Estimates for ideal, clean interfaces

With estimated r2SCAN+rVV10, we obtain for Sn(101) grown on LiNbO2(0001) (remark: this method failed a lab check: work of separation) a work of separation of 0.77 J/m².

With estimated r2SCAN+rVV10, we obtain for Ga2Se3(010) grown on CaGa4O7(110) a work of separation of 1.18 J/m².

Calculations on LaS(100) grown on cubic TaN(100) with estimated r2SCAN+rVV10 yield a work of separation of 1.13 J/m².

Calculations on cubic C(111) grown on hexagonal ZnS(0001)A with estimated r2SCAN+rVV10 yield a work of separation of 1.58 J/m².